(10-14) RbYSeTe surface in R3m, No. 160 by ML-r²SCAN+rVV10 → surface energy 0.42 J/m²
amorphous 50.4In2O3·45SnO2·4.7Al2O3 by ML-r²SCAN+rVV10 (remark: a learned potential made the glass) → density 6.63 g/cm³
a-Hf45Ni39Y8P8 by ML-DFT (r2SCAN) (remark: a learned potential made the glass) → formation energy -0.46 eV/atom
AgAu3Zn5 in P63/mcm, No. 193 by ML-DFT (LDA) → shear modulus 29.8 GPa